# Properties predicted by machine learning for possibly hypothetical materials (not first-principles results)

compound	space group	system	theory	remark	result
hafnium silicate/crystalline TiWC$_{2}$ interface, with 2 interfacial O atoms per nm²	-	-	ML-DFT-r2SCAN	a learned potential made the glass; this method failed a lab check	effective workfunction Φ$_{eff}$ 5.4 eV
CdZnSi$_{2}$P$_{4}$	I$\bar{4}$	-	ML-DFT-r2SCAN	-	isotropic average of the lattice thermal conductivity tensor at 300 K without isotopic disorder (phonon Boltzmann equation, r2SCAN meta-GGA) 16 W/(m K)
amorphous Cu67La33 oxide	-	-	ML-r²SCAN+rVV10	a learned potential made the glass	modulus of elasticity in tension 73 GPa
fcc platinum(110) contact on M'-HoTaO$_{4}$(11$\bar{1}$)	-	-	ML-r²SCAN+rVV10 with HSE06 band edges	this method failed a lab check; 4f levels left out	Schottky barrier to the conduction band 2.4 eV
La$_{8}$Mn$_{3}$Al$_{17}$Ir$_{2}$	P4/mnc	-	ML-DFT-r2SCAN	-	rigidity modulus 52 GPa
LaB$_{12}$ (1 0 0) surface	Fm$\bar{3}$m	-	ML-DFT-r2SCAN	-	specific surface energy 2.5 J/m²
In3Ir(BO3)4	P-1	(1-21) surface	an ML model of the study of adsorption in HSE06 (starting from r²SCAN's structures)	-	H$_{2}$O adsorption energy (HSE06) -1.8 eV
β-In0.5Ga1.5O3/β-In0.25Ga1.75O3 on β-Al0.5In0.25Ga1.25O3(−201)	-	-	an ML model of a dielectric-dependent hybrid+SOC	this method failed a lab check	valence band discontinuity ΔE$_{v}$ (positive if higher in the first layer) 0.2 eV
Pr$_{4}$Zr$_{3}$O$_{12}$	P1	-	ML-DFT-r2SCAN	without LO-TO splitting	highest phonon wavenumber at q = 0 (without LO–TO splitting) 697 cm-1
C$_{17}$H$_{15}$N$_{7}$O	P$\bar{1}$	-	ML-r²SCAN+rVV10	without LO-TO splitting	highest phonon wavenumber at q = 0 (without LO–TO splitting) 3310 cm-1
glassy 40.2MgO–37.8SiO$_{2}$–14.6Al$_{2}$O$_{3}$–7.3B$_{2}$O$_{3}$ (mol%)	-	-	ML-r²SCAN+rVV10	a learned potential made the glass	modulus of elasticity in tension 95 GPa
Mg3WN4	P312	(0001) surface	ML-DFT-r2SCAN	-	E$_{vac}$ − E$_{VBM}$ 4.6 eV
AlAs/In0.875Al0.125As0.3125P0.6875 on GaAs(001)	-	-	ML-HSE06+SOC	this method failed a lab check	valence band discontinuity ΔE$_{v}$ (positive if higher in the first layer) -0.4 eV
Sc$_{3}$Pt$_{2}$Sn$_{3}$ (21$\bar{3}$1) surface	P$\bar{6}$2m	-	ML-DFT-r2SCAN	-	specific surface energy 1.2 J/m²
ThSb$_{2}$Se$_{6}$	P4$_{2}$/m	-	ML-r²SCAN and r²SCAN+rVV10	-	ε$_{∞}$ 10
Fm-3m Ac(111) on P21/c LaTaO4(100)	-	-	ML-r²SCAN+rVV10 with HSE06 band edges	this method failed a lab check	Schottky barrier to the conduction band 0.3 eV
iron(110) on strontium oxide (110)	-	-	ML-r²SCAN+rVV10 with HSE06 band edges	-	Schottky barrier to the conduction band 1.2 eV
gallium telluride monolayer/tungsten disilicide (110) interface	-	-	ML-r²SCAN+rVV10	-	work of adhesion W$_{adh}$ for rigid separation 0.9 J/m²
glassy 63.6Nb$_{2}$O$_{5}$–18.2Y$_{2}$O$_{3}$–18.2ZrO$_{2}$ (mol%)	-	-	ML-DFT-r2SCAN	a learned potential made the glass	low-frequency dielectric constant 22
a-SiO$_{2}$/a-HfO$_{2}$ interface with Ho–Na oxide interlayer (cation ratio 50:50)	-	-	ML-DFT-r2SCAN	a learned potential made the glass; this method failed a lab check; the HfO2 is largely crystalline	V$_{th}$ shift -1.06 V
Sb$_{4}$Te$_{3}$As$_{2}$P	Pmm2	-	ML-r²SCAN+rVV10	-	B$_{0}$ 39 GPa
glassy 68SiO$_{2}$–17HfO$_{2}$–15SnO$_{2}$ (mol%)	-	-	ML-r²SCAN+rVV10	a learned potential made the glass	modulus of elasticity in tension 73 GPa
SnSb$_{4}$SiO$_{7}$(BO$_{3}$)$_{2}$ (1 $\bar{1}$ 0) surface	P1	-	ML-DFT-r2SCAN	-	specific surface energy 0.5 J/m²
TiVMo6	P4/mmm	-	ML-DFT-r2SCAN	-	B$_{0}$ 243 GPa